These calculated values have been blurred a little, so none is exact

beta-Ga₂O₃ in #12, pair made of a calcium atom occupying a gallium lattice site and a nitrogen atom occupying an oxygen lattice site by approximate DFT-HSE06 => (-/2-) level relative to the valence band maximum 3.06 eV